Machine-learning estimates, not calculations

| formula | symmetry | case | theory | result |
|---|---|---|---|---|
| zincblende GaAs | - | defect pair of a vacant gallium site and arsenic-site phosphorus | ML-HSE06 | binding energy of the complex (> 0 is attractive) for (P_As–Va_Ga)⁻ from P_As⁰ + Va_Ga⁻ 0.35 eV |
| monoclinic ZrO2 | P21/c, monoclinic | defect pair of zirconium-site scandium and oxygen-site gallium | ML-HSE06 | binding energy of the complex (> 0 is attractive) for (Ga_O–Sc_Zr)⁰ from Ga_O⁺ + Sc_Zr⁻ 0.78 eV |
| zincblende ZnTe | - | defect pair of an interstitial hydrogen atom and tellurium-site arsenic | ML-predicted HSE06 | binding energy of the complex (> 0 is attractive) for (As_Te–H_i)²⁻ from As_Te⁻ + H_i⁻ -0.08 eV |
| sinoite (Si2N2O) | - | defect pair of an interstitial lithium atom and an oxygen antisite on the nitrogen site | surrogate HSE06 | binding energy of the complex (> 0 is attractive) for (O_N–Li_i)²⁺ from O_N⁺ + Li_i⁺ -1.15 eV |
| monoclinic HfO2 | P21/c | Br on O's site next to Sr on Hf's site | estimated HSE06 | binding energy of the complex (> 0 is attractive) for (Br_O–Sr_Hf)⁻ from Br_O⁺ + Sr_Hf²⁻ 1.05 eV |
| tetragonal SrTiO3 | I4/mcm, tetragonal | defect pair of a vacant titanium site and titanium-site silver | surrogate HSE06 | binding energy of the complex (> 0 is attractive) for EF at midgap -0.61 eV |
| hafnium zirconium oxide (HfZrO4) | Pc, monoclinic | defect pair of an interstitial nitrogen atom and zirconium-site phosphorus, ordered alloy phase | estimated HSE06 | binding energy of the complex (> 0 is attractive) for (P_Zr–N_i)⁴⁺ from P_Zr⁺ + N_i³⁺ 1.53 eV |
| indium gallium zinc oxide (InGaZnO4) | P2/m, monoclinic | defect pair of gallium-site titanium and indium-site phosphorus, ordered alloy phase | estimated HSE06 | binding energy of the complex (> 0 is attractive) for (P_In–Ti_Ga)³⁺ from P_In²⁺ + Ti_Ga⁺ -0.32 eV |
| cubic In2O3 | - | defect pair of an interstitial lithium atom and an interstitial fluorine atom | ML-HSE06 | binding energy of the complex (> 0 is attractive) for neutral pair from neutral constituents 2.32 eV |
| 2H-WSe2 | - | defect pair of a vacant tungsten site and tungsten-site magnesium | estimated HSE06 | binding energy of the complex (> 0 is attractive) for (Mg_W–Va_W)⁻ from Mg_W⁻ + Va_W⁰ 1.71 eV |
| hexagonal La2O3 | - | defect pair of an oxygen interstitial and oxygen-site sulfur | estimated HSE06 | binding energy of the complex (> 0 is attractive) for (S_O–O_i)⁴⁺ from S_O⁴⁺ + O_i⁰ 2.83 eV |
| diamond cubic Si | Fd-3m | Zr on Si's site next to a vacancy of Si | ML-estimated HSE06 | binding energy of the complex (> 0 is attractive) for (Zr_Si–Va_Si)⁰ from Zr_Si⁰ + Va_Si⁰ 1.67 eV |
| α-quartz SiO2 | P3221 | vacancy of O next to interstitial Be | surrogate HSE06 | binding energy of the complex (> 0 is attractive) for EF at the CBM 1.02 eV |
| wurtzite ZnO | P63mc | interstitial Li next to interstitial O | estimated HSE06 | binding energy of the complex (> 0 is attractive) for (Li_i–O_i)⁺ from Li_i⁺ + O_i⁰ 0.26 eV |
| β-Si3N4 | - | defect pair of an interstitial vanadium atom and silicon-site tin | estimated HSE06 | binding energy of the complex (> 0 is attractive) for EF at the CBM 0.11 eV |
| 4H-SiC | P63mc | vacancy of C next to interstitial Cl | ML-HSE06 | binding energy of the complex (> 0 is attractive) for neutral pair from neutral constituents 4.33 eV |